Approximate values: calculated results with some random noise added.

If you need the unrelaxed work of separation for HfO2 covered by crystalline Ti3ZrN4, interfacial oxygen 7 nm⁻² (remark: a learned potential made the glass), approximate r²SCAN gives 4.70 J/m².
For an arsenene/WSTe heterobilayer, the electron barrier from the lower sheet into the upper at the approximate r²SCAN+rVV10 with HSE06 band edges level of theory is -0.35 eV.
For reference, the approximate r²SCAN solute-vacancy binding energy (positive if they attract) for V_{Cu}-mediated Re_{Cu} diffusion in fcc Cu (Fm-3m, cubic) (remark: The lowest form has the vacancy as far from the guest as the definition allows, so they may repel, and be kept together only by the definition) is about 0.05 eV.
This section concerns the cubic C(100)/SiO2(001) (P4_12_12) interface, whose valence offset (film less substrate) in approximate r²SCAN+rVV10 with HSE06 band edges is 3.5 eV.
The table lists the approximate HSE06 metastable transition level above valence band (-2/-3) for the V_{O}–N_{O} pair in polar orthorhombic HfO2 (Pca2_1, orthorhombic) (remark: a level of N_O–v_O may be missing) as 5.26 eV.
For reference, the approximate HSE06 binding energy (positive if they attract) (between neutral defects) for the F_{i}–C_{i} pair in 4H-SiC (remark: the host may rearrange around C_i–F_i(0)) is 3.3 eV.
Within the approximate HSE06+SOC approximation, the segregation energy from the bulk for the Sb-for-Si substitution on the amorphous side of the Ti0.50(Si,Ge)0.50/Si0.5Ge0.5 junction (sample 3, site 4, local environment: 5 Ti, 1 Ge, 1 Si) takes the value -1.0 eV.
The energy relative to the main interface site (in place of Si, in the third atomic layer of Si) obtained with approximate r²SCAN for the Si0.75Ge0.25/Si(110) heterostructure with an interfacial Ge or Si atom replaced by Mg (1.19×10¹⁴ atoms/cm²) (remark: another sort of site lies lower; the alloy is an ordered stand-in) is about 0.17 eV.
As for the In0.125Ga0.875As0.6875P0.3125–In0.4375Al0.0625Ga0.5P heterointerface on GaAs(001), the hole barrier from the first layer into the second with approximate HSE06+SOC comes out at about 0.21 eV.
System: the Cd0.125Mg0.875Se–ZnSe0.625Te0.375 heterointerface on InP(001); functional: approximate HSE06+SOC; hole barrier from the first layer into the second: -1.47 eV.
For the hole barrier for SrNbO3(100) on a P(010) substrate (remark: this method failed a lab check: a barrier's change between two metals on one substrate), the approximate r²SCAN+rVV10 with HSE06 band edges value is about 0.18 eV.
For HgI2 on ZrS3, the electron barrier from the lower sheet into the upper expected from approximate r²SCAN+rVV10 with HSE06 band edges is 0.82 eV.
